{"compound": "Y2MgNiBi2F12", "space_group": "R3", "method": "ML-r²SCAN+U shifted to the HSE06 gap", "energy at which direct absorption first reaches 10 per micrometre [eV]": 5.11}
{"compound": "Mg7In16Te3Se16S14", "space_group": "P-1, no. 2", "method": "ML-r²SCAN+rVV10 shifted to the HSE06 gap", "energy at which direct absorption first reaches 10 per micrometre [eV]": 2.78}